Calculated results with some random noise added

Task: estimate the approximate HSE06 result for helium migration by the interstitial mechanism in Sc2O3 in Ia-3 (bixbyite, charge 0).
Answer: migration barrier (in all three dimensions) 1.66 eV

Q: What does approximate r2SCAN give for Mg_int with charge +2 in In2O3 (bixbyite)?
A: The migration barrier (in all three dimensions) is 0.66 eV.

Task: estimate the approximate HSE06 result for the +4 state of diffusing Sn interstitials in AlN (wurtzite) (remark: r2SCAN's barrier changed by -0.40 eV from the smaller supercell to the larger, so it may not be converged in the cell's size; In r2SCAN a form with the displaced host atom further from the guest, or the host further rearranged, lies up to 0.5 eV below the lowest compact form).
Answer: migration barrier (within the (0 0 1) plane) 2.84 eV

Q: What does approximate r2SCAN give for vacancy-mediated O diffusion in SiC in F-43m (3C, on Si's site, paired with a vacancy of Si, charge -2, unpaired electrons: 2) (remark: If the spin changes on the way, to 0 unpaired electrons, the barrier in r2SCAN could be as low as 6.79 eV; If the spin changes on the way, to 0 unpaired electrons, the barrier in HSE06 could be as low as 6.85 eV; In r2SCAN, in the smaller cell, this record's own spin lies at only 7.41 eV at the highest saddle of the path with 0 unpaired electrons)?
A: The energy barrier for diffusion (excluding formation) (in all three dimensions) is 8.25 eV.

Q: What does approximate r2SCAN give for B interstitial in the +3 charge state in La2O3 in P-3m1 (hexagonal) (remark: The lowest form's or the saddle's largest moves, in the smaller cell and then in HSE06, add up to over 0.8 Å, so HSE06's value is less sure)?
A: The migration barrier (within the (0 0 1) plane) is 1.26 eV.

Task: estimate the approximate r2SCAN result for the 0 state of Ar(i) in rutile GeO2.
Answer: hopping barrier for long-range diffusion (along [0 0 1]) 0.26 eV

Task: estimate the approximate HSE06 result for interstitial Ru atoms, q = 0 in C (diamond-cubic, unpaired electrons: 2) (remark: If the spin changes on the way, to 0 unpaired electrons, the barrier in r2SCAN could be as low as 4.01 eV; If the spin changes on the way, to 0 unpaired electrons, the barrier in HSE06 could be as low as 3.85 eV).
Answer: migration barrier (in all three dimensions) 4.03 eV

Task: estimate the approximate r2SCAN result for N substituting O and migrating via a O vacancy, q = -1 in HfO2 in P21/c (monoclinic).
Answer: kinetic barrier to long-range diffusion (along [0 1 0]) 3.54 eV

Task: estimate the approximate HSE06 result for Pt_int(0) in SnO (tetragonal).
Answer: migration barrier (within the (0 0 1) plane) 0.36 eV

Q: What does approximate r2SCAN give for P interstitial in the -1 charge state in Si3N4 in P63/m (β-phase)?
A: The rate-limiting migration barrier (along [0 0 1]) is 0.89 eV.

Task: estimate the approximate r2SCAN result for mobile interstitial Co in charge state +1 in GaAs in F-43m (zinc-blende, unpaired electrons: 2) (remark: The search reached its limit of time before it had tried every likely hop, so a lower path is likelier than usual).
Answer: diffusion barrier (in all three dimensions) 0.51 eV

Q: What does approximate HSE06 give for the +3 state of interstitial Ga atoms in ZnSe (zinc-blende)?
A: The diffusion barrier (in all three dimensions) is 1.76 eV.

Task: estimate the approximate r2SCAN result for the Sn interstitial carrying total charge +2 in Ga2O3 (β-phase).
Answer: rate-limiting migration barrier (along [0 1 0]) 0.74 eV

Task: estimate the approximate r2SCAN result for Ta_int(+5) in HfZrO4 in Pc (ordered ferroelectric) (remark: The r2SCAN search in the smaller supercell gave a path whose top lies 0.3 eV above this path's highest saddle in that same cell; r2SCAN's barrier changed by -0.65 eV from the smaller supercell to the larger, so it may not be converged in the cell's size).
Answer: diffusion barrier (along [1 0 -1]) 2.14 eV

Q: What does approximate r2SCAN give for zinc migration by the vacancy mechanism in TiC in Fm-3m (rock-salt, on Ti's site, paired with a vacancy of Ti) (remark: The search reached its limit of time before it had tried every likely hop, so a lower path is likelier than usual; The C atoms round a vacancy of Ti can bond to each other in many ways, of which a search meets only some)?
A: The migration barrier (in all three dimensions) is 5.5 eV.

Q: What does approximate r2SCAN give for N atom at an interstitial site with charge +1 in MgO in Fm-3m (rock-salt, unpaired electrons: 2)?
A: The diffusion barrier (in all three dimensions) is 2.19 eV.

Task: estimate the approximate r2SCAN result for the Pt_Ti-V_Ti pair in hcp Ti.
Answer: rate-limiting migration barrier (within the (0 0 1) plane) 0.72 eV

Task: estimate the approximate r2SCAN result for Cr_Ru–V_Ru pair in hcp Ru.
Answer: kinetic barrier to long-range diffusion (in all three dimensions) 1.99 eV

Task: estimate the approximate r2SCAN result for N_O–V_O pair in charge state +1 in ZrO2 in P21/c (monoclinic).
Answer: energy barrier for diffusion (excluding formation) (within the (1 0 0) plane) 2.15 eV

Q: What does approximate r2SCAN give for vanadium migration by the interstitial mechanism in CaF2 in Fm-3m (fluorite-type, charge +2, unpaired electrons: 3) (remark: r2SCAN's barrier changed by -0.35 eV from the smaller supercell to the larger, so it may not be converged in the cell's size)?
A: The migration barrier (in all three dimensions) is 1.95 eV.

Task: estimate the approximate r2SCAN result for mobile interstitial W, q = +6 in rutile TiO2.
Answer: migration energy (within the (0 0 1) plane) 1.35 eV

Task: estimate the approximate HSE06 result for Ti interstitial [+4] in garnet Y3Al5O12 (remark: In r2SCAN a form with the displaced host atom further from the guest, or the host further rearranged, lies up to 0.2 eV below the lowest compact form).
Answer: kinetic barrier to long-range diffusion (in all three dimensions) 1.23 eV

Task: estimate the approximate r2SCAN result for mobile interstitial Ni [+2] in orthorhombic YF3 (unpaired electrons: 2).
Answer: activation energy for migration (along [0 1 0]) 1.83 eV

Q: What does approximate r2SCAN give for Ni_i^+2 in Y2O3 in Ia-3 (bixbyite, unpaired electrons: 2)?
A: The activation energy for migration (in all three dimensions) is 1.45 eV.

Task: estimate the approximate r2SCAN result for interstitial W diffusion in GaN in P63mc (wurtzite, charge +2, unpaired electrons: 2).
Answer: migration enthalpy (within the (0 0 1) plane) 0.76 eV

Task: estimate the approximate r2SCAN result for C atom at an interstitial site in fcc Cu.
Answer: kinetic barrier to long-range diffusion (in all three dimensions) 1.17 eV

Task: estimate the approximate HSE06 result for interstitially diffusing Ga in the +3 charge state in ZnS (zinc-blende).
Answer: migration barrier (in all three dimensions) 2.22 eV

Task: estimate the approximate r2SCAN result for P migration by the interstitial mechanism in BN in F-43m (zinc-blende, charge -1) (remark: The r2SCAN search in the smaller supercell gave a path whose top lies 0.3 eV above this path's highest saddle in that same cell).
Answer: kinetic barrier to long-range diffusion (in all three dimensions) 4.96 eV

Q: What does approximate r2SCAN give for interstitially diffusing Br in charge state +1 in zinc-blende CdTe?
A: The hopping barrier for long-range diffusion (in all three dimensions) is 0.61 eV.

Q: What does approximate HSE06 give for interstitially diffusing Br, q = +1 in SnO2 in P42/mnm (rutile)?
A: The migration enthalpy (along [0 0 1]) is 0.32 eV.

Task: estimate the approximate r2SCAN result for Cl_O bound to a nearest-neighbour O vacancy, q = +3 in Al2O3 (θ-phase).
Answer: activation energy for migration (along [0 1 0]) 2.37 eV

Q: What does approximate r2SCAN give for interstitial Br diffusion in Si in Fd-3m (diamond-cubic, charge +1) (remark: The program warned of excitonic_instability at the lowest form or on the highest hop, so an electronic state may not be the lowest; At the highest saddle the closed shell isn't the lowest electronic state; If the spin changes on the way, to 2 unpaired electrons, the barrier in r2SCAN in the smaller cell could be as low as 1.60 eV)?
A: The migration barrier (in all three dimensions) is 2.14 eV.